Properties predicted by machine learning for real and hypothetical materials (not simulated directly).

When I41md NbAs(001) on P-31c Ti6O(0001) is calculated with ML-r2SCAN+rVV10 (remark: this method failed a lab check), the work of separation W_sep is 4.75 J/m^2.
We ran ML-RPBE on the (001) facet of ErCu4Ge2 in P21/m, #11 and found that its E_ads(N) from RPBE is 0.07 eV.